These calculated values have been blurred a little, so none is exact.

Using approximate HSE06, we find that the binding energy (positive if they attract) (between neutral defects) for a Si–Si defect pair (Si_Hf–Si_Hf) in hafnon (HfSiO4) is about 0.78 eV.
As for O on F's site next to a vacancy of Ca in CaF2 (Fm-3m) (remark: the host may rearrange around O_F–v_Ca(-1); O_F–v_Ca can rearrange into a lower defect; the host may rearrange around v_Ca(0)), the binding energy (positive if they attract) (between neutral defects) with approximate HSE06 comes out at 0.68 eV.
In approximate HSE06, the binding energy (positive if they attract) (between neutral defects) associated with Al on Ga's site next to interstitial O in beta-Ga2O3 (C2/m) is 0.3 eV.
With approximate HSE06, the binding energy (positive if they attract) (between neutral defects) for a La–P defect pair (La_Hf–P_Si) in hafnon (HfSiO4) is about 7.13 eV.
With the approximate HSE06 functional, the binding energy (positive if they attract) (between neutral defects) for a Ca–vacancy defect pair (Ca_La–V_La) in rhombohedral LaAlO3 (R-3c) (remark: the host may rearrange around Ca_La–v_La(0)) works out to about 1.04 eV.
